Surrogate-model predictions

{"formula": "tetragonal TiH₂(101) deposited on perovskite NdGaO₃(100)", "xc": "estimated r2SCAN+rVV10", "remark": "this method failed a lab check: work of separation", "work of separation (WoS) [J/m²]": 1.66}
{"formula": "hexagonal WB₂(0001) deposited on hexagonal NbSe₂(0001)", "xc": "estimated r2SCAN+rVV10", "work of separation (WoS) [J/m²]": 2.53}